Estimates for ideal, clean interfaces

orthorhombic perovskite YScO3 (100) deposited on cubic La2O3 (110) was studied in ML-r2SCAN+rVV10, where its work of separation equals 1.6 J/m².
cubic Rb2O (111) deposited on rhombohedral RbHoO2 (10-11) was studied in ML-r2SCAN+rVV10, where its work of separation equals 0.46 J/m².
In(101) on Mo5Si3(101) (W5Si3 structure) was studied in ML-r2SCAN+rVV10 (remark: this method has passed no lab check, and failed one on pairs that react), where its work of separation equals 2.32 J/m².
cubic ZnSe (110) deposited on rhombohedral BaGeF6 (11-20) was studied in ML-r2SCAN+rVV10, where its work of separation equals 0.2 J/m².
R-3m Bi4Se3(0001) on R-3m B(10-11) was studied in ML-r2SCAN+rVV10 (remark: this method failed a lab check: work of separation), where its work of separation equals 2.11 J/m².
B1 NaI (100) deposited on rhombohedral BaGeF6 (10-10) was studied in ML-r2SCAN+rVV10, where its work of separation equals 0.2 J/m².
Within ML-r2SCAN+rVV10, the Au (001)/SiC (110) (zinc blende structure) interface (remark: this method failed its lab check) is found to have a work of separation of 2.39 J/m².
cubic BAs (110) deposited on cubic VFeSb (110) was studied in ML-r2SCAN+rVV10, where its work of separation equals 2.24 J/m².
the Mg (0001)/TaN (110) (rock salt structure) interface was studied in ML-r2SCAN+rVV10 (remark: this method has passed no lab check, and failed one on pairs that react), where its work of separation equals 2.49 J/m².
tetragonal Ta2Ni (211) deposited on cubic GaP (100) was studied in ML-r2SCAN+rVV10 (remark: this method failed a lab check: work of separation), where its work of separation equals 3.58 J/m².
Within ML-r2SCAN+rVV10, cubic Nb3Sn (111) deposited on trigonal CaCd2P2 (0001) (remark: this method failed a lab check: work of separation) is found to have a work of separation of 2.6 J/m².
Within ML-r2SCAN+rVV10, cubic YB12 (111) deposited on rhombohedral LaAlO3 (0001) (remark: this method failed a lab check: work of separation) is found to have a work of separation of 1.28 J/m².